compound	symmetry	case	method	remark	result
NaNbO3/SrSnO3 grown on LaAl0.5Ga0.5O3(001)	-	-	an ML model of a dielectric-dependent hybrid + spin-orbit coupling	this method failed a lab check	barrier height for holes going from NaNbO3 to SrSnO3 0.50 eV
Zn4Ca5	P2_1/c, monoclinic	-	ML-r2SCAN meta-GGA	-	modulus of rigidity 11.7 GPa
K2PbO3	Cmc21	-	ML-r²SCAN+rVV10	-	enthalpy of formation -1.43 eV atom⁻¹
VRu2Rh8	C2/m	-	ML-r2SCAN meta-GGA	-	plasma frequency ω_p 4.61 eV
CeRb3P2S8	P2_1, monoclinic	S monovacancy (VS), in the growth that favours it most	ML-r²SCAN with HSE06 band edges	further charges may be stable	E_form (E_F at midgap) 0.89 eV
Si7Ge	P-43m	(331) surface	ML-r²SCAN+rVV10	-	E_surf 1.64 J/m^2
melt-quenched amorphous Si-B-O-N (cation ratio Si:B = 75:25, N/(N+O) = 0.55)	-	-	ML-r²SCAN with HSE06's shift	a learned potential made the glass; this method failed a lab check	predicted Tauc-plot optical bandgap 4.94 eV
YLu0.75Ga0.25O3/SrZrO3 grown on SrTiO3(001)	-	-	an ML model of a dielectric-dependent hybrid + spin-orbit coupling	this method failed a lab check	barrier height for electrons going from YGa0.25Lu0.75O3 to SrZrO3 -1.03 eV
CuMo5V6	Immm, orthorhombic	(001)-oriented surface	ML-r2SCAN meta-GGA	-	E_surf 2.71 J/m^2
Cu4Ti3	P4_2/mbc, tetragonal	neutral Ti monovacancy (VTi), Ti-rich	ML-r2SCAN meta-GGA	-	E_f 2.37 eV
ORuGe	P-62m	-	ML-r²SCAN+rVV10	-	enthalpy of formation -0.72 eV atom⁻¹
InP/GaSb0.375As0.625 grown on InP(110)	-	-	ML-HSE06 + spin-orbit coupling	this method failed a lab check	barrier height for holes going from InP to GaAs0.625Sb0.375 -0.80 eV
S2O5	P2_1, monoclinic	-	ML-r²SCAN+rVV10	-	direction-averaged phonon thermal conductivity of the isotopically pure crystal at 300 K from the Boltzmann transport equation with r2SCAN 1.64 W m⁻¹ K⁻¹
amorphous Ti0.8Mg0.2O1.54P0.17/GaN insulator-semiconductor interface	-	-	ML-r²SCAN with hybrid band edges	a learned potential made the glass; this method failed a lab check	conduction band discontinuity (Ti0.8Mg0.2O1.54P0.17 relative to GaN) 0.97 eV
CuB2Te4O16	P-1, triclinic	(100)-oriented surface, from the bulk band edges	ML-r2SCAN meta-GGA	-	ionization energy 8.62 eV
VFe/c-BN(110) interface	-	-	ML-r²SCAN with HSE06 band edges	this method failed a lab check	Schottky barrier height for electrons 3.03 eV